Machine-learning estimates, not calculations

1. alpha-Al2O3 (R-3c), Br on O's site next to interstitial Cu: ML-estimated HSE (remark: shallow levels aren't counted) transition level (2+/0) below Ec 1.55 eV
2. h-BN, defect pair of the potassium interstitial and arsenic incorporated on the nitrogen sublattice (K(i)–As(N)): ML-HSE (remark: shallow levels aren't counted) acceptor level (0/1-) below Ec 0.61 eV